Estimates for ideal, clean interfaces

PdSi (101)/BeS (100) junction by estimated r²SCAN+rVV10 (remark: this method failed a lab check: work of separation) → interfacial work of separation 1.02 J/m²
SrTiO3 (110)/RbCl (100) junction by estimated r²SCAN+rVV10 → interfacial work of separation 0.44 J/m²
PrPt2 (110)/Zr3Te (110) junction by estimated r²SCAN+rVV10 → interfacial work of separation 4.17 J/m²
ScTe (10-10)/MoP (10-11) junction by estimated r²SCAN+rVV10 → interfacial work of separation 1.49 J/m²
Sc5Ge3 (10-10)/TbAs (100) junction by estimated r²SCAN+rVV10 → interfacial work of separation 1.91 J/m²
ThNi2 (0001)/FePt (101) junction by estimated r²SCAN+rVV10 → interfacial work of separation 3.7 J/m²
NiAl (110)/rhombohedral MoB2-type MoB2 (01−12) stack by estimated r²SCAN+rVV10 (remark: this method has passed no lab check, and failed one on pairs that react) → interfacial work of separation 3.01 J/m²
Pnma LaCrO3(001) on F-43m CuCl(110) by estimated r²SCAN+rVV10 → interfacial work of separation 0.73 J/m²
Hf (0001)/Al-terminated 211 MAX-type Nb2AlC (0001) stack by estimated r²SCAN+rVV10 (remark: this method has passed no lab check, and failed one on pairs that react) → interfacial work of separation 3.75 J/m²
Pb (111)/W2C (101) junction by estimated r²SCAN+rVV10 → interfacial work of separation 2.62 J/m²
Fm-3m NdTe(100) on C2/m Ta2Te3(20-1) by estimated r²SCAN+rVV10 → interfacial work of separation 0.75 J/m²
ZnGeAs2 (110)/CaMg2Sb2 (0001) junction by estimated r²SCAN+rVV10 → interfacial work of separation 0.79 J/m²